These calculated values have been blurred a little, so none is exact

When a complex of Sn at a Hf site and a W atom occupying a Hf site in monoclinic HfO2 is calculated with approximate HSE06, the transition level above valence band (+1/0) is 3.71 eV.